La2Te2S (P21/c); ML-HSE06; estimated bandgap: 1.62 eV